{"compound": "MnHAsO3", "space_group": "P-31m", "system": "(0001) surface", "method": "ML-r2SCAN+U", "surface energy σ [J/m^2]": 0.05}
{"compound": "BaCu2Ge", "space_group": "R-3m", "method": "ML-r2SCAN", "plasma frequency [eV]": 4.42}
{"compound": "K0.5Na0.5TaO3/PbHf0.75Ti0.25O3 heterojunction on KTaO3(001)", "method": "an ML model of a dielectric-dependent hybrid + SOC", "remark": "this method failed a lab check", "hole barrier from K0.5Na0.5TaO3 into PbHf0.75Ti0.25O3 [eV]": -1.04}
{"compound": "K1 La2 Nb1 O6", "space_group": "#14", "system": "(100) surface plane", "method": "ML-r2SCAN", "surface energy σ [J/m^2]": 0.64}